orthorhombic CaPtO₃ (010) on top of trigonal HfSe₂ (0001) by ML-r²SCAN+rVV10 with HSE06 band edges → valence band discontinuity ΔE_v (positive if higher in CaPtO₃) -0.29 eV
monoclinic LuNbO₄ (010) on top of HfO₂ (001) [Pbca] by ML-r²SCAN+rVV10 with HSE06 band edges → valence band discontinuity ΔE_v (positive if higher in LuNbO₄) -0.19 eV
rhombohedral ZnPdF₆ (0001) on top of cubic CsF (110) by ML-r²SCAN+rVV10 with HSE06 band edges → valence band discontinuity ΔE_v (positive if higher in ZnPdF₆) -2.53 eV
tetragonal Ca₂ZnN₂ (001) on top of cubic KF (100) by ML-r²SCAN+rVV10 with HSE06 band edges → valence band discontinuity ΔE_v (positive if higher in Ca₂ZnN₂) 6.19 eV
rhombohedral MgTiO₃ (0001) on top of HfO₂ (001) [Pbca] by ML-r²SCAN+rVV10 with HSE06 band edges → valence band discontinuity ΔE_v (positive if higher in MgTiO₃) 0.66 eV
trigonal Mg₃Nb₆O₁₁ (112̄0) on top of tetragonal Bi₂OS₂ (001) by ML-r²SCAN+rVV10 with HSE06 band edges → valence band discontinuity ΔE_v (positive if higher in Mg₃Nb₆O₁₁) 0.88 eV
P4/nmm LaOF(100) on Fm-3m CaTe(100) by ML-r²SCAN+rVV10 with HSE06 band edges → valence band discontinuity ΔE_v (positive if higher in LaOF) -3.26 eV
R-3c Al2O3(0001) on P21/c LaTaO4(100) by ML-r²SCAN+rVV10 with HSE06 band edges → valence band discontinuity ΔE_v (positive if higher in Al₂O₃) -0.01 eV
P-3m1 ZrS2(0001) on R-3m Ba3As2O8(01-12) by ML-r²SCAN+rVV10 with HSE06 band edges → valence band discontinuity ΔE_v (positive if higher in ZrS₂) 0.72 eV
cubic InAs (110) on top of TiO₂ (100) [P4₂/mnm] by ML-r²SCAN+rVV10 with HSE06 band edges → valence band discontinuity ΔE_v (positive if higher in InAs) 2.61 eV
orthorhombic AlInN₂ (010) [wurtzite (10-10)] on top of orthorhombic Bi₂GeO₅ (100) by ML-r²SCAN+rVV10 with HSE06 band edges → valence band discontinuity ΔE_v (positive if higher in AlInN₂) 1.04 eV
hexagonal GaS (0001) on top of rhombohedral ZnTiO₃ (0001) by ML-r²SCAN+rVV10 with HSE06 band edges → valence band discontinuity ΔE_v (positive if higher in GaS) 0.56 eV
cubic RbAu (110) on top of tetragonal Bi₂OS₂ (001) by ML-r²SCAN+rVV10 with HSE06 band edges → valence band discontinuity ΔE_v (positive if higher in RbAu) 1.18 eV
Cmcm Ta3N5(110) on C2/c ZnSiO3(010) by ML-r²SCAN+rVV10 with HSE06 band edges → valence band discontinuity ΔE_v (positive if higher in Ta₃N₅) 2.29 eV
hexagonal GaS (0001) on top of tetragonal Ca₄As₂O (001) by ML-r²SCAN+rVV10 with HSE06 band edges → valence band discontinuity ΔE_v (positive if higher in GaS) -1.76 eV
Fm-3m SrF2(111) on P63/mmc InAlO3(0001) by ML-r²SCAN+rVV10 with HSE06 band edges → valence band discontinuity ΔE_v (positive if higher in SrF₂) -2.62 eV